Within ML-hybrid DFT (HSE06), C11H9Ta5O6 in P-1 is found to have an estimated band-gap energy (incl. SOC) of 1.58 eV.

YK4CuSb2 in R-3m was studied in ML-r²SCAN+rVV10, where its estimated band-gap energy (incl. SOC) equals 1.11 eV.

Sc2Hf2Ir3 in R-3m was studied in ML-DFT (r2SCAN), where its estimated band-gap energy (incl. SOC) equals 0.00 eV.

InPd2F11 in Ibam was studied in ML-hybrid DFT (HSE06), where its estimated band-gap energy (incl. SOC) equals 2.80 eV.

Cs2Rb2CaMgSnF4 in Cc was studied in ML-r²SCAN+rVV10, where its estimated band-gap energy (incl. SOC) equals 1.17 eV.

Within ML-hybrid DFT (HSE06), CsLiHfSe3 in Cmcm is found to have an estimated band-gap energy (incl. SOC) of 1.82 eV.

Within ML-DFT (r2SCAN), In2Sn2Ag in Immm is found to have an estimated band-gap energy (incl. SOC) of 0.00 eV.

Ta5RuPd4 in P4/mmm was studied in ML-DFT (r2SCAN), where its estimated band-gap energy (incl. SOC) equals 0.00 eV.

Within ML-r²SCAN+rVV10, Na2Li2Sn5SO7 in P212121 is found to have an estimated band-gap energy (incl. SOC) of 1.81 eV.

Pd7CuAu4 in P-1 was studied in ML-DFT (r2SCAN), where its estimated band-gap energy (incl. SOC) equals 0.00 eV.

Within ML-hybrid DFT (HSE06), RbLi2PS4 in Cm is found to have an estimated band-gap energy (incl. SOC) of 3.61 eV.

Ca2In10Ge9S3 in C2/m was studied in ML-DFT (r2SCAN), where its estimated band-gap energy (incl. SOC) equals 0.05 eV.

Within ML-DFT (r2SCAN), Nb3B6O14 in P1 is found to have an estimated band-gap energy (incl. SOC) of 0.46 eV.

InPb4I6Br3Cl4 in P-3 was studied in ML-HSE06+D3, where its estimated band-gap energy (incl. SOC) equals 2.20 eV.

Within ML-hybrid DFT (HSE06), LiAl4O5(OH)3 in P21/m is found to have an estimated band-gap energy (incl. SOC) of 7.53 eV.

Within ML-hybrid DFT (HSE06), ordered Rb0.2Na0.8Br in C2/m is found to have an estimated band-gap energy (incl. SOC) of 5.18 eV.

La7Hf7P16PtAu7 in P-31m was studied in ML-DFT (r2SCAN), where its estimated band-gap energy (incl. SOC) equals 0.00 eV.

Within ML-GW (G₀W₀@r²SCAN), MgCa4Te5 in I4/mmm is found to have an estimated band-gap energy (incl. SOC) of 2.69 eV.

Within ML-hybrid DFT (HSE06), BaBe3O4 in C2/m is found to have an estimated band-gap energy (incl. SOC) of 5.76 eV.

Lu21Tl3Ni4Sb8 in Pm was studied in ML-DFT (r2SCAN), where its estimated band-gap energy (incl. SOC) equals 0.00 eV.

Within ML-DFT (r2SCAN), MoNi12Zn3 in P2/c is found to have an estimated band-gap energy (incl. SOC) of 0.00 eV.

Within ML-hybrid DFT (HSE06), K2AsHF6 in P1 is found to have an estimated band-gap energy (incl. SOC) of 6.69 eV.

Sm4InSbS9 in Aea2 was studied in ML-hybrid DFT (HSE06) (remark: 4f levels left out), where its estimated band-gap energy (incl. SOC) equals 2.88 eV.

Mn3Pd2Te8 in C2/m was studied in ML-r²SCAN+rVV10, where its estimated band-gap energy (incl. SOC) equals 0.00 eV.

C17H13BrClNO in P-1 was studied in ML-hybrid DFT (HSE06), where its estimated band-gap energy (incl. SOC) equals 3.57 eV.

Rb2Au3 in Immm was studied in ML-r²SCAN+rVV10, where its estimated band-gap energy (incl. SOC) equals 0.00 eV.

Within ML-r²SCAN+rVV10, Pb6I2Br7Cl7 in P1 is found to have an estimated band-gap energy (incl. SOC) of 1.93 eV.

Zn2CeTiN4 in Pmn21 was studied in ML-hybrid DFT (HSE06), where its estimated band-gap energy (incl. SOC) equals 2.48 eV.

Tl6BrF5 in C2/m was studied in ML-r²SCAN+rVV10, where its estimated band-gap energy (incl. SOC) equals 2.47 eV.

Within ML-hybrid DFT (HSE06), AgCoSe4 in I41md is found to have an estimated band-gap energy (incl. SOC) of 0.02 eV.

Ra2Mg2Sb2Te in R-3m was studied in ML-hybrid DFT (HSE06), where its estimated band-gap energy (incl. SOC) equals 1.30 eV.

Ca2RuPt3Si4 in P-4m2 was studied in ML-DFT (r2SCAN), where its estimated band-gap energy (incl. SOC) equals 0.00 eV.